Estimated by a model fitted to DFT

| compound | method | remark | result |
|---|---|---|---|
| Hf5Ge3(10-10) grown on PaIr3(110) | estimated r²SCAN+rVV10 | - | work of separation per unit area 5.43 J m-2 |
| Rh(100) grown on Ni3S2(10-11) | estimated r²SCAN+rVV10 | - | work of separation per unit area 3.14 J m-2 |
| Cr(110)/rock salt-structured ScN(001) interface | estimated r²SCAN+rVV10 | this method failed its lab check | interface separation energy 2.04 J m-2 |
| CuAu(001) grown on TiSi2(010) (Fddd) | estimated r²SCAN+rVV10 | - | work of separation per unit area 3.24 J m-2 |
| Pt(100) grown on YGe(111) | estimated r²SCAN+rVV10 | - | work of separation per unit area 4.15 J m-2 |
| Cu3Sn(001) grown on SrNbO3(010) | estimated r²SCAN+rVV10 | - | work of separation per unit area 1.33 J m-2 |
| Fm-3m Al(100) on Pa-3 RuTe2(100) | estimated r²SCAN+rVV10 | this method failed a lab check: work of separation | work of separation per unit area 1.36 J m-2 |
| TiAl(101)/rutile-structured IrO2(110) interface | estimated r²SCAN+rVV10 | this method has passed no lab check, and failed one on pairs that react | interface separation energy 4.64 J m-2 |
| P21212 Pd7Se4(100) on I41/a AgTcO4(001) | estimated r²SCAN+rVV10 | this method failed a lab check: work of separation | work of separation per unit area 0.87 J m-2 |
| hexagonal CdS(11-20) grown on LaOF(100) | estimated r²SCAN+rVV10 | - | work of separation per unit area 0.56 J m-2 |
| Ni(111)/rutile-structured OsO2(101) interface | estimated r²SCAN+rVV10 | this method has passed no lab check, and failed one on pairs that react | interface separation energy 2.75 J m-2 |
| MgO2H2(0001) grown on AlAs(111)A | estimated r²SCAN+rVV10 | - | work of separation per unit area 0.4 J m-2 |